# Predictions of a model fitted to DFT for real and hypothetical materials

Compound & Theory & Remark & Density [g/cm³] \\
\hline
melt-quenched amorphous nickel-titanium-zirconium-niobium (47 at.% Ni, 26 at.% Ti, 17 at.% Zr and 10 at.% Nb) & ML-r²SCAN & a learned potential made the glass & 7.22 \\
melt-quenched amorphous iron-chromium-silicon-boron (58 at.% Fe, 20 at.% Cr, 12 at.% Si and 10 at.% B) & ML-r²SCAN & a learned potential made the glass & 6.81 \\